Surrogate-model predictions

diamond cubic Si (Fd-3m), F interstitial and a single Cl atom replacing Si on neighbouring sites by estimated HSE06 (remark: shallow levels aren't counted) → ε(+2/+1) − E_V 0.81 eV
hexagonal GaN, Ti_Ga-Cr_i pair by ML-HSE06 (remark: shallow levels aren't counted) → +2/+1 ionization level above the VBM 1.9 eV
Ge-I, one Al atom in place of a host Ge atom in the first coordination shell of the Pd_Ge substitutional defect by ML-predicted HSE06 → binding energy at E_F = mid-gap 0.4 eV
alpha-quartz GeO2 (P3121), Cu_Ge-V_O pair by surrogate HSE06 → binding energy with the Fermi level at the host's own trapped hole's level 1.04 eV
SiC (F-43m), +2 state of W_int, 3C by ML-predicted r2SCAN → hopping barrier for long-range diffusion 1.92 eV
zinc-blende InP, Mo_int, q = +1 by ML-r2SCAN → migration energy 1.08 eV
β-Si3N4 (P63/m), complex of substitutional Ga on the N sublattice and Ge on the Si site by ML-predicted HSE06 (remark: shallow levels aren't counted) → transition level above valence band (+4/+3) 0.04 eV
ZnSe (F-43m), interstitial Mo atoms in charge state +2, zinc-blende by ML-predicted HSE06 → long-range migration barrier 1.04 eV
monoclinic ZrO2, Zn_Zr bound to a nearest-neighbour Zr vacancy carrying total charge -6 by ML-r2SCAN → energy barrier for diffusion (excluding formation) 2.04 eV
sapphire (Al2O3), Br at a site normally held by O paired with one Ge atom in place of a host Al atom at nearest-neighbour distance by ML-predicted HSE06 (remark: shallow levels aren't counted) → transition level above valence band (0/-1) 7.05 eV
rutile TiO2, substitutional Nb on the Ti sublattice next to a Na interstitial by estimated HSE06 (remark: shallow levels aren't counted) → +2/+1 level relative to the VBM 3.15 eV
beta-Ga2O3, substitutional Sn on the Ga site immediately neighbouring an extra Ga atom between lattice sites by surrogate HSE06 (remark: shallow levels aren't counted) → ε(+4/+2) − E_V 3.1 eV
ZnS (F-43m), migration of interstitial titanium, zinc-blende, charge +4 by ML-r2SCAN → activation energy for migration 2 eV
rhombohedral LaAlO3, Ti on La's site next to a vacancy of La by surrogate HSE06 (remark: shallow levels aren't counted) → +2/+1 level, VBM-referenced 0.15 eV
α-quartz SiO2, complex of a sodium atom occupying a silicon site and tellurium substituting for oxygen by estimated HSE06 → binding energy of the pair in charge state +2 7.34 eV
hexagonal La2O3 (P-3m1), vacancy on the O sublattice immediately neighbouring the Li-on-La substitution by surrogate HSE06 → fixed-charge binding energy for Li_La(-2) + v_O(+1) → Li_La–v_O(-1) 0.61 eV